Surrogate-model predictions

baddeleyite-type HfO2, complex of Li occupying one Hf site and a single S atom replacing O at nearest-neighbour separation | surrogate HSE06 (remark: shallow levels aren't counted) | distance of the +1/-1 level below the conduction band 3.08 eV
zinc-blende InP, Cu on the In site paired with O replacing a P atom | surrogate HSE06 (remark: shallow levels aren't counted) | transition level above valence band (0/-1) 0.18 eV
diamond-cubic Ge, complex of substitutional Ag on the Ge sublattice and a vacancy on the Ge site | estimated HSE06 (remark: shallow levels aren't counted) | transition level for -2/-3 relative to the VBM 0.66 eV
rutile TiO2 [P42/mnm], nearest-neighbour pair of Mg substituting for Ti and C substituting for O | ML-predicted HSE06 | pair binding energy at total charge -4 -0.67 eV
InGaZnO4 [P2/m], nearest-neighbor pair of the Zn vacancy and a Re_In substitution, an ordered alloy | surrogate HSE06 | binding energy (positive if they attract) (Fermi level at the valence band's top) -0.78 eV
monoclinic Ga2O3, one Cl atom in an interstitial position with Ca substituting for Ga as its nearest neighbour | ML-predicted HSE06 (remark: shallow levels aren't counted) | 0/-1 level relative to the VBM 3.15 eV
fluorite CaF2, single N interstitial with a vacancy on the Ca sublattice as its nearest neighbour | ML-estimated HSE06 (remark: shallow levels aren't counted) | +2/+1 level relative to the VBM 1.1 eV
4H-SiC [P63mc], Al-on-C substitution and Ge occupying one C site on neighbouring sites | ML-estimated HSE06 | pair binding energy (Al_C(+2) + Ge_C(0) → Al_C–Ge_C(+2)) 0.53 eV